Surrogate-model predictions

Within estimated r2SCAN+rVV10, cubic ScPt (111) grown on orthorhombic Fe$_3$C (110) is found to have a work of separation of 3.2 J/m². Within estimated r2SCAN+rVV10, monoclinic Cu$_6$Sn$_5$ (100) grown on SiO$_2$ (100) [I$\bar{4}$2d] (remark: this method failed a lab check: work of separation) is found to have a work of separation of 1.8 J/m². the Al (111)/TiAl-terminated Ti$_3$AlN (111) interface was studied in estimated r2SCAN+rVV10 (remark: this method has passed no lab check, and failed one on pairs that react), where its work of separation equals 3.2 J/m². Within estimated r2SCAN+rVV10, Fm-3m Rh(100) on I-42d MgSiAs2(001) (remark: this method failed a lab check: work of separation) is found to have a work of separation of 3.5 J/m². P63/mmc Tb(0001) on P6/mmm LaCu2(0001) was studied in estimated r2SCAN+rVV10, where its work of separation equals 2.9 J/m². Within estimated r2SCAN+rVV10, B1 MgO (100) grown on defect chalcopyrite ZnAl$_2$Te$_4$ (100) is found to have a work of separation of 0.2 J/m². cubic InP (111)A grown on cubic GaAs (111)A was studied in estimated r2SCAN+rVV10, where its work of separation equals 1.8 J/m². cubic PdCu$_3$ (110) grown on tetragonal MnPd (001) was studied in estimated r2SCAN+rVV10, where its work of separation equals 3.3 J/m². Within estimated r2SCAN+rVV10, face-centered cubic Th (100) grown on tetragonal CuAl$_2$ (211) is found to have a work of separation of 2.6 J/m². trigonal Ni$_2$In$_3$ (01$\bar{1}$1) grown on hexagonal NbSe$_2$ (0001) was studied in estimated r2SCAN+rVV10, where its work of separation equals 1.2 J/m². hexagonal LaCu$_2$ (10$\bar{1}$1) grown on bct In (101) was studied in estimated r2SCAN+rVV10, where its work of separation equals 1.9 J/m². Within estimated r2SCAN+rVV10, tetragonal BaO$_2$ (110) grown on cubic CdSe (111)A is found to have a work of separation of 0.5 J/m².